Predictions of a model fitted to DFT for materials that may not exist (not first-principles results).

ML-r²SCAN with HSE06's shift run on a-AlBSiON (15.1 at.% Al, 13.1 at.% B, 10.4 at.% Si, 57.7 at.% O and 3.7 at.% N) (remark: a learned potential made the glass; this method failed a lab check) finished: predicted Tauc gap = 6.37 eV
ML-HSE06+SOC run on Al0.1875Ga0.8125As0.25Sb0.75/AlAsSb (Sb content 87.5%) on a (001) GaSb substrate (remark: this method failed a lab check) finished: barrier height for holes going from Al0.1875Ga0.8125As0.25Sb0.75 to AlAs0.125Sb0.875 = 0.39 eV
ML-r²SCAN+rVV10 run on NaAgSiS3 [C222_1] finished: bulk modulus B = 40.4 GPa
ML-DFT-r2SCAN run on LaAgUO [P4/nmm] finished: bulk modulus B = 79 GPa
ML-HSE06+SOC run on In0.125Al0.875As0.125Sb0.875/gallium antimonide on a (001) GaP substrate (remark: this method failed a lab check) finished: barrier height for electrons going from In0.125Al0.875As0.125Sb0.875 to GaSb = 0.33 eV
ML-r²SCAN+rVV10 with HSE06 band edges run on iridium (111)/1L-ZrSe2 contact (remark: this method failed a lab check) finished: Schottky barrier to the conduction band = 0.47 eV
ML-r²SCAN+rVV10 run on a-Te-Ag-Ge (42 at.% Ag and 16 at.% Ge, balance Te) (remark: a learned potential made the glass) finished: E_form = 0.04 eV/atom
ML-DFT-r2SCAN run on Li2LaV2Bi3O12 [P6_322], temperature: 300 finished: average LTC at 300 K excluding isotope scattering, from r2SCAN Boltzmann transport calculations = 1.09 W/mK